Machine-learning estimates, not calculations

zinc-blende CdTe [F-43m], C on Te's site next to Nb on Cd's site; estimated DFT-HSE06; E<sub>b</sub> ((C<sub>Te</sub>–Nb<sub>Cd</sub>) (q = -1) from C<sub>Te</sub> (q = -2) + Nb<sub>Cd</sub> (q = +1), > 0 is attractive) 0.85 eV
rhombohedral lanthanum aluminate, Zn–K defect pair (Zn<sub>La</sub>–K<sub>i</sub>); ML-estimated DFT-HSE06; E<sub>b</sub> ((Zn<sub>La</sub>–K<sub>i</sub>) (q = -2) from Zn<sub>La</sub> (q = -3) + K<sub>i</sub> (q = +1), > 0 is attractive) 1.27 eV
AlN [P63mc], Ag migration by the interstitial mechanism, wurtzite, charge +2; estimated DFT-HSE06; migration barrier 1.11 eV
alpha-quartz SiO2 [P3221], interstitial Na next to interstitial O; ML-predicted DFT-HSE06 (remark: shallow levels aren't counted); transition level ε(−/0) measured from the VBM 3.26 eV
monoclinic ZrO2 [P21/c], Ti on Zr's site next to W on Zr's site; ML-estimated DFT-HSE06 (remark: shallow levels aren't counted); transition level ε(2−/−) measured from the VBM 4.93 eV
CuAu-I ordered In<sub>0.5</sub>Ga<sub>0.5</sub>As, Nb–vacancy defect pair (NbIn–VIn), ordered arrangement of the alloy atoms; surrogate DFT-HSE06; E<sub>b</sub> ((Nb<sub>In</sub>–V<sub>In</sub>) (q = 0) from Nb<sub>In</sub> (q = +2) + V<sub>In</sub> (q = -2), > 0 is attractive) 1.28 eV
monoclinic HfO2 [P21/c], Na on Hf's site next to Sc on Hf's site; ML-predicted DFT-HSE06; E<sub>b</sub> ((Na<sub>Hf</sub>–Sc<sub>Hf</sub>) (q = -2) from Na<sub>Hf</sub> (q = -1) + Sc<sub>Hf</sub> (q = -1), > 0 is attractive) 0.21 eV
rutile germanium dioxide, Ga–Sn defect pair (GaO–SnGe); ML-predicted DFT-HSE06; E<sub>b</sub> (n-type limit, E<sub>F</sub> = E<sub>c</sub>, > 0 is attractive) 0.01 eV
Si [Fd-3m], Fe migration by the interstitial mechanism, diamond-cubic, charge +3; ML-DFT-r2SCAN; migration barrier 0.87 eV
β-silicon nitride, Pd<sub>i</sub> migration, +1 charge state; surrogate DFT-HSE06; migration barrier 0.29 eV
wurtzite gallium nitride, Ge<sub>i</sub> migration, neutral; ML-estimated DFT-HSE06; migration barrier 1.25 eV
zincblende aluminum arsenide, V<sub>Al</sub>-mediated Nb<sub>Al</sub> diffusion, -1 charge state; ML-predicted DFT-r2SCAN; migration barrier 2.01 eV